ML-r²SCAN+rVV10 gives Sn14H12Br2N2O in P-1 a hole density-of-states effective mass of 1.67 m_e.
ML-r2SCAN gives the nickel rhodium oxide Ni2Rh2O5 in P212121, No. 19 a hole density-of-states effective mass of 8.2 m_e.
ML-r2SCAN predicts that the potassium thallium fluoride KTlF4 in P-1, No. 2 has a hole density-of-states effective mass of 15.0 m_e.
ML-r²SCAN+U gives SbNiO3 in R3 a hole density-of-states effective mass of 8.4 m_e.